Estimated by a model fitted to DFT

Within ML-r2SCAN+rVV10, P6/mmm FeSn(10-10)/Cmcm NbB(010) is found to have a work of separation of 3.16 J/m².

Within ML-r2SCAN+rVV10, I4/mmm In(001)/P63/mmc NiAs(10-11) is found to have a work of separation of 1.9 J/m².

Within ML-r2SCAN+rVV10, Pm-3m NbIr3(110)/I4/m Zr5Te4(100) is found to have a work of separation of 3.54 J/m².

Fm-3m Pd(110) on P63/mmc Ti2GaC(10-10) was studied in ML-r2SCAN+rVV10, where its work of separation equals 3.34 J/m².

Within ML-r2SCAN+rVV10, P-43m Cu3NbSe4(110) on F-43m GaP(110) is found to have a work of separation of 0.9 J/m².

Cmcm BaPd(010)/Pa-3 ZnSe2(100) was studied in ML-r2SCAN+rVV10 (remark: this method failed a lab check: work of separation), where its work of separation equals 2.94 J/m².

Within ML-r2SCAN+rVV10, P42/mnm SnO2(110)/F-43m ScNiBi(110) is found to have a work of separation of 1.68 J/m².

R-3m Pt2Te3(0001) on P63/mmc Mg(0001) was studied in ML-r2SCAN+rVV10, where its work of separation equals 0.79 J/m².

Fm-3m Au(111)/Cmcm ZrGe2(010) was studied in ML-r2SCAN+rVV10, where its work of separation equals 2.35 J/m².

Cmc21 Sr2Nb2O7(010)/P-4m2 AlInAs2(112) [zincblende (110)] was studied in ML-r2SCAN+rVV10, where its work of separation equals 1 J/m².

P-6m2 NbN(10-10) on Pnma Sb2Se3(101) was studied in ML-r2SCAN+rVV10 (remark: this method failed a lab check: work of separation), where its work of separation equals 0.32 J/m².

I4/mmm HfH2(101)/Fm-3m Au(111) was studied in ML-r2SCAN+rVV10, where its work of separation equals 2.26 J/m².

Pnma NiSi(111) on Fm-3m YH2(111) was studied in ML-r2SCAN+rVV10, where its work of separation equals 2.51 J/m².

an Al(001)/BaF2(110) (fluorite type) stack was studied in ML-r2SCAN+rVV10 (remark: this method failed a lab check: a work of adhesion's change between two substrates), where its work of separation equals 0.45 J/m².

P6/mmm YCu5(0001) on Fm-3m Ni(100) was studied in ML-r2SCAN+rVV10, where its work of separation equals 4.25 J/m².

Pnma IrGe(001)/Fm-3m YPo(100) was studied in ML-r2SCAN+rVV10, where its work of separation equals 2.16 J/m².

P-31m Ta2N(0001) on P-3m1 BaMg2P2(0001) was studied in ML-r2SCAN+rVV10 (remark: this method failed a lab check: work of separation), where its work of separation equals 2.25 J/m².

I4/mmm Sr2ZnN2(001)/R-3m KBiS2(11-20) was studied in ML-r2SCAN+rVV10, where its work of separation equals 0.48 J/m².

Within ML-r2SCAN+rVV10, Pnma Cr3C2(001) on Pm-3m ScAl3(100) is found to have a work of separation of 3.69 J/m².

Fddd TiSi2(010) on Pm-3m BaMoO3(111) was studied in ML-r2SCAN+rVV10, where its work of separation equals 2.83 J/m².

Fd-3m LuRh2(100)/P-3m1 Ta2C(0001) was studied in ML-r2SCAN+rVV10, where its work of separation equals 4.72 J/m².

Fm-3m Ni(100) on P63/mcm Ti5Si3(10-11) was studied in ML-r2SCAN+rVV10, where its work of separation equals 4.62 J/m².

Within ML-r2SCAN+rVV10, P-6m2 ZrTe(11-20)/Pm-3m AuZn(110) is found to have a work of separation of 1.65 J/m².

Im-3m Li(110)/P42/n Nb3Si(110) was studied in ML-r2SCAN+rVV10, where its work of separation equals 1.93 J/m².

P63mc ZnS(0001)B/P-6m2 GaSe(0001) was studied in ML-r2SCAN+rVV10, where its work of separation equals 0.23 J/m².

Within ML-r2SCAN+rVV10, Pmn21 Cu2HgSiS4(110)/I41/amd TbPO4(100) is found to have a work of separation of 0.36 J/m².

Within ML-r2SCAN+rVV10, Pnma SrRuO3(100)/P63/mmc Ti2InN(0001) is found to have a work of separation of 4.21 J/m².

Within ML-r2SCAN+rVV10, Fm-3m Ag(111)/Fd-3m Ge(111) (remark: this method failed a lab check: work of separation) is found to have a work of separation of 1.92 J/m².

Within ML-r2SCAN+rVV10, Fm-3m Li3Sb(111)/F-43m GaN(110) is found to have a work of separation of 1.25 J/m².

Within ML-r2SCAN+rVV10, C2/m NbTe2(20-1)/Pm-3m AuZn(111) is found to have a work of separation of 0.92 J/m².

Within ML-r2SCAN+rVV10, Pnma MoGe2(001)/Fm-3m Xe(100) (remark: this method failed a lab check: work of separation) is found to have a work of separation of 0.23 J/m².

Within ML-r2SCAN+rVV10, a Bi(0001)/CaWO4(001) (scheelite type) stack (remark: this method failed a lab check: a work of adhesion's change between two substrates) is found to have a work of separation of 0.27 J/m².